Estimates, from a fitted model

For each compound: ML-estimated refraction index; ML-estimated hardness [GPa]; ML-estimated band gap energy [eV]
Zr$_{0.9}$Sc$_{0.1}$O$_{1.9524}$: 2.22, 12.6, 5.3
BaNaO$_{12}$Sb$_{3}$Y$_{2}$: 1.91, 8.0, 4.1
ClK$_{3}$O$_{7}$Ti: 1.63, 1.77, 4.0
TaLi3Se4: 2.08, 1.34, 3.0
BiNaO$_{6}$Si$_{2}$: 1.80, 5.9, 4.0
Ir$_{2}$Se$_{5}$Zr: 4.02, 3.70, 0.78
Fe$_{3}$O$_{12}$Tb$_{3}$Tl$_{2}$: 2.31, 8.9, 1.7
F$_{6}$H$_{3}$O$_{3}$SbSi: 1.42, 1.72, 5.7
PdCO3: 2.12, 4.78, 2.6
Br$_{8}$Rb$_{2}$Zn$_{3}$: 1.72, 0.54, 4.9
SiBa$_{0.1}$Pb$_{0.9}$O$_{3}$: 1.93, 5.3, 4.1
GeCl2: 2.04, 0.60, 4.1
Br$_{6}$PtRb$_{2}$: 2.06, 0.85, 1.8
BBr$_{2}$NaO$_{3}$Zn$_{2}$: 1.60, 2.54, 5.9
MnSi$_{2}$: 4.28, 12.1, 0.62
COSe: 1.68, 1.90, 5.0